In place of calculations or measurements, all entries below give a machine-learned model's estimate of what the named method would yield. Some random noise has been added.

Question: For a vacant site bordered by two C in substitutional positions in Si with one Au atom in an interstitial position attached, what is the incremental binding energy (separate cluster and interstitial minus the combined complex, all neutral) in surrogate HSE06? Answer: about 5.2 eV.
Surrogate HSE06 | the V_O defect as a nearest neighbour of the Cu-on-Si substitution in SiO2 | pair stabilization energy (energy saved by combining two neutral defects into a neutral complex) | 5.2 eV
In this work, the segregation energy (negative when the best interface site is more stable than a site inside the semiconductor) for Zn occupying one Si site at the interface of SiGe(110) with an overlayer of Cr3Si (remark: an idealized interface) at the surrogate r2SCAN level is -1.3 eV.
If you need the interface segregation energy (referenced to the dopant inside the semiconductor, negative if the best interface site attracts it) for one Mo atom in an interstitial position sitting between the YIn3 (relaxed from COD 1539399) film and the Si(110) surface (remark: an idealized interface), surrogate r2SCAN gives about -1.77 eV.
Within surrogate r2SCAN, the dopant segregation energy for In occupying one Si site located at the Si(001)/amorphous HfTiO4 boundary (remark: an idealized interface; a learned potential made the glass) comes to 0.1 eV.
Going by surrogate r2SCAN+rVV10, the film-substrate work of separation (including relaxation, with the impurity remaining on the surface where it is more stable) for Ta(110) deposited over B impurities at 1.1e15 cm⁻² on fluorite-type CaF2(111) (remark: this method failed a lab check: a work of adhesion's change between two substrates) should be 0.47 J/m².
At the surrogate r2SCAN+rVV10 level, the work of separation (relaxed separated slabs minus the joined interface, per unit area, with the impurity on its preferred side) for Os(0001) deposited over 0.80 ML of S on rutile-type TiO2(100) (remark: this method failed a lab check: a work of adhesion's change between two substrates) is 0.2 J/m2.
According to surrogate r2SCAN, the minimum segregation energy (interface minus semiconductor interior, at the most favourable site) for the N interstitial at the plane of contact between Yb and Si(110) (remark: an idealized interface) equals -2.45 eV.
The value we adopt for the surrogate r2SCAN interfacial segregation energy of an extra Fe atom between lattice sites at the junction of Ni and Si(001) (remark: an idealized interface) is about -2.37 eV.
